Pt$_2$NiSrO$_6$ (#65); ML-r²SCAN+U; hole effective mass: 1.69 m_e
Rb2Al2Si3O10 (Fdd2); ML-r2SCAN meta-GGA; hole effective mass: 9.7 m_e
MnBaCl$_5$ (#9); ML-r²SCAN+U+rVV10; hole effective mass: 5.1 m_e
V$_2$Cd$_3$Si$_4$O$_{14}$ (#15); ML-r²SCAN+U; hole effective mass: 16.1 m_e
Ca$_2$SiO$_4$ (#5); ML-r2SCAN meta-GGA; hole effective mass: 7.0 m_e
Fe$_2$AgCa$_2$N$_3$ (#15); ML-r2SCAN meta-GGA; hole effective mass: 1.08 m_e
Pb4SSe3 (Cmmm); ML-r²SCAN+rVV10; hole effective mass: 0.138 m_e
FeSbO$_3$ (#14); ML-r²SCAN+U; hole effective mass: 4.0 m_e
LiAlPO$_4$F (#2); ML-r2SCAN meta-GGA; hole effective mass: 4.7 m_e
InAlMg$_{30}$O$_{32}$ (#123); ML-r2SCAN meta-GGA; hole effective mass: 2.39 m_e
Pb$_3$S$_2$Br$_2$ (#12); ML-r²SCAN+rVV10; hole effective mass: 0.60 m_e
Cu4Ag6Ge5Pb5S20 (P-1); ML-r2SCAN meta-GGA; hole effective mass: 1.95 m_e
VRb$_2$Te$_3$ (#2); ML-r²SCAN+rVV10; hole effective mass: 6.8 m_e
RbLi2InI6 (R-3); ML-r²SCAN+rVV10; hole effective mass: 2.08 m_e
CaSi9SnAs6S11 (P2/m); ML-r²SCAN+rVV10; hole effective mass: 1.45 m_e
SnBr$_4$·5H$_2$O (#15); ML-r²SCAN+rVV10; hole effective mass: 6.9 m_e
CdSrK$_2$Sb$_2$ (#26); ML-r²SCAN+rVV10; hole effective mass: 0.53 m_e
Rb5SnO4F2 (P42/n); ML-r²SCAN+rVV10; hole effective mass: 15.4 m_e
C13H22O2 (P21); ML-r²SCAN+rVV10; hole effective mass: 13.2 m_e
Li$_2$CrVP$_4$O$_{14}$ (#1); ML-r²SCAN+U; hole effective mass: 15.3 m_e
InTlK$_2$Br$_4$ (#10); ML-r²SCAN+rVV10; hole effective mass: 2.57 m_e
GaYBi$_2$O$_6$ (#2); ML-r2SCAN meta-GGA; hole effective mass: 2.97 m_e
SnB$_2$Se$_4$ (#53); an ML model of a calculation of effective masses (r²SCAN on HSE06's structure, without spin-orbit coupling); average effective mass of holes: 0.70 m_e
V$_2$K$_4$O$_5$S$_2$ (#12); ML-r2SCAN meta-GGA; hole effective mass: 3.06 m_e